Values estimated by a neural network (not calculations).

| Formula | Space group | Theory | Surface energy [J/m²] |
|---|---|---|---|
| (100) Al10Ge2O19 surface | Cmc21, #36 | ML-r2SCAN+rVV10 | 1.5 |
| (001) ZnGaScO4 surface | Imma, #74 | ML-r²SCAN | 1.3 |
| (110) TlSbGeS4 surface | P4/nnc, #126 | ML-r2SCAN+rVV10 | 0.2 |
| (100) Al2Ge surface | P4/nmm, #129 | ML-r²SCAN | 0.7 |